{"formula": "Bi0.73Te0.27O1.635 glass", "xc": "ML-r2SCAN with HSE06's shift", "remark": "a learned potential made the glass; this method failed a lab check", "estimated Tauc band gap [eV]": 3.29}
{"formula": "Si0.61B0.17Al0.14Ta0.08O1.885 glass", "xc": "ML-r2SCAN with HSE06's shift", "remark": "a learned potential made the glass; this method failed a lab check", "estimated Tauc band gap [eV]": 5.71}